# Approximate values from a learned model for real and hypothetical materials (not first-principles results)

ML-r²SCAN+rVV10 run on glassy Ge/W/Ba-doped SiO2 (10 cation % Ge, 6 cation % W and 6 cation % Ba) (remark: a learned potential made the glass) finished: formation energy = -2.83 eV/atom
ML-r²SCAN+rVV10 run on C8H7BaNO5(112) surface (P-1, no. 2) finished: surface energy = 0.30 J/m2
ML-r²SCAN+rVV10 run on Pd(111) on TiO2-ended BaTiO3(001) (cubic perovskite structure) (remark: this method failed a lab check) finished: work of separation = 1.50 J/m²
ML-HSE06 run on F2O5Sc2Sr3(100) surface (I4/mmm, no. 139), from the bulk band edges finished: ionization energy = 4.89 eV
ML-r2SCAN run on Co3Cu2Tm12 (I4/mmm, no. 139) finished: shear modulus = 30.6 GPa
ML-r²SCAN and r²SCAN+rVV10 run on TiTeO3 (R-3) finished: static dielectric constant = 19.1
ML-r2SCAN run on Li2CeSe3 (C2/c) finished: electronic permittivity = 8.1
ML-HSE06 with spin–orbit coupling run on In0.375Ga0.625P/GaAs0.9375P0.0625 on GaAs(110) (remark: this method failed a lab check) finished: electron barrier from the first layer into the second = -0.18 eV